Approximate values from a learned model for materials that may not exist (not calculations)

Gd₃H₁₀O₁₀Sc₂Sm₅ (P4̄m2) by ML-HSE06 (remark: 4f moments left out) => energy by which FM order is favored over the best competing order -3 meV per magnetic atom